Machine-learning estimates, not calculations

Formula, Functional, Remark, Work of separation [J/m²]
trigonal SrMg₂Bi₂(0001) with a rhombohedral KYS₂(0001) overlayer, ML-r²SCAN+rVV10, -, 0.51
rhombohedral RbHoS₂(101̄4) with a TiSi₂(010) (Cmcm) overlayer, ML-r²SCAN+rVV10, this method failed a lab check: work of separation, 1.16
Pm-3m LaCd(100) on Fm-3m Cu(110), ML-r²SCAN+rVV10, -, 2.73
hexagonal Ru(0001) with a hexagonal ZrNi₃(0001) overlayer, ML-r²SCAN+rVV10, -, 5.24
P63/mmc Nb2AlC(0001) on Pm-3m ScPt3(100), ML-r²SCAN+rVV10, -, 5.75
Pd(111)/rock salt-type LiCl(001), ML-r²SCAN+rVV10, this method failed a lab check: a work of adhesion's change between two substrates, 0.58
C2/m CuAl(11-2) on Pm-3m TiRu(110), ML-r²SCAN+rVV10, -, 3.87
hexagonal Mg(0001) with a hexagonal LiPd(0001) overlayer, ML-r²SCAN+rVV10, -, 2.61
β′-NbRu(110) with a cubic AcH₂(110) overlayer, ML-r²SCAN+rVV10, -, 2.55
P2/c MgWO4(010) on Fm-3m BaSe(100), ML-r²SCAN+rVV10, -, 0.85
rhombohedral KErS₂(101̄4) with a perovskite LaLuO₃(001) overlayer, ML-r²SCAN+rVV10, -, 0.97
fcc Cu(100) with an orthorhombic NbB(111) overlayer, ML-r²SCAN+rVV10, -, 3.61